Estimates for ideal, clean interfaces

ML-r2SCAN+rVV10 gives the VB(111)–Cu₃Au(111) interface (remark: this method has passed no lab check, and failed one on pairs that react) an ideal work of separation (W_sep) of 3.27 J/m². ML-r2SCAN+rVV10 predicts that D8m W₅Si₃(100) on an orthorhombic LiC(101) substrate (remark: this method failed a lab check: work of separation) has a separation work of 1.46 J/m². ML-r2SCAN+rVV10 gives orthorhombic Cr₃C₂(001) on an orthorhombic PtGe₂(110) substrate a separation work of 2.85 J/m². ML-r2SCAN+rVV10 gives R-3m Ti8C5(01-12) on Im-3m Na(110) a separation work of 0.92 J/m². ML-r2SCAN+rVV10 predicts that the Mo₂C(111)–Ir(111) interface (remark: this method has passed no lab check, and failed one on pairs that react) has an ideal work of separation (W_sep) of 4.17 J/m². ML-r2SCAN+rVV10 predicts that tetragonal Hf₅Te₄(110) on an orthorhombic BaAg₂(011) substrate has a separation work of 0.88 J/m². ML-r2SCAN+rVV10 gives hexagonal Co(0001) on a cubic CaTe(100) substrate (remark: this method failed a lab check: work of separation) a separation work of 1.2 J/m². ML-r2SCAN+rVV10 gives orthorhombic Y₃Ge₅(001) on a cubic SrMg(100) substrate a separation work of 1.9 J/m². ML-r2SCAN+rVV10 gives P63/mcm Ti5Si3(0001) on P-6m2 WC(11-20) a separation work of 4.2 J/m². ML-r2SCAN+rVV10 predicts that B1 MgO(100) on a cubic YNiBi(100) substrate has a separation work of 0.78 J/m². ML-r2SCAN+rVV10 gives P-62m Pd2Si(11-21) on P-3m1 Tm2O2S(01-11) (remark: this method failed a lab check: work of separation) a separation work of 1.44 J/m². ML-r2SCAN+rVV10 gives P63/mcm Ta5N6(10-10) on I-4 Cu2ZnSnS4(100) (remark: this method failed a lab check: work of separation) a separation work of 2.33 J/m². ML-r2SCAN+rVV10 predicts that cubic ErSb(100) on a hexagonal LaZn₅(112̄1) substrate has a separation work of 1.51 J/m². ML-r2SCAN+rVV10 gives rhombohedral RbTmS₂(0001) on a PbFCl-type LaSF(001) substrate a separation work of 0.23 J/m². ML-r2SCAN+rVV10 gives the Pd₂Si(0001)–Ti(0001) interface (remark: this method has passed no lab check, and failed one on pairs that react) an ideal work of separation (W_sep) of 4.02 J/m². ML-r2SCAN+rVV10 predicts that the Ti₂N(101)–Cu(111) interface (remark: this method has passed no lab check, and failed one on pairs that react) has an ideal work of separation (W_sep) of 2.8 J/m². ML-r2SCAN+rVV10 gives hexagonal Zr₅Ge₃(101̄0) on a tetragonal Mo₂N(100) substrate a separation work of 3.68 J/m². ML-r2SCAN+rVV10 predicts that the MgB-terminated MgB₂(101̄4)–Re(0001) interface (remark: this method has passed no lab check, and failed one on pairs that react) has an ideal work of separation (W_sep) of 3.34 J/m². ML-r2SCAN+rVV10 gives P6222 NbGe2(10-10) on I-42d CuAlSe2(110) (remark: this method failed a lab check: work of separation) a separation work of 1.41 J/m². ML-r2SCAN+rVV10 predicts that cubic Nb₃Ge(110) on a tetragonal Ti₃Ge(110) substrate has a separation work of 3.96 J/m². ML-r2SCAN+rVV10 gives B2 HoHg(110) on a monoclinic Ba₂ZnO₃(001) substrate (remark: this method failed a lab check: work of separation) a separation work of 1.66 J/m². ML-r2SCAN+rVV10 gives orthorhombic LaOS(111) on a B1 CdO(100) substrate a separation work of 0.79 J/m². ML-r2SCAN+rVV10 gives tetragonal NbP(103) on a tetragonal PbTiO₃(100) substrate (remark: this method failed a lab check: work of separation) a separation work of 1.1 J/m². ML-r2SCAN+rVV10 gives the ThO₂(110)–Sr(001) interface (remark: this method failed a lab check: a work of adhesion's change between two substrates) an ideal work of separation (W_sep) of 0.92 J/m².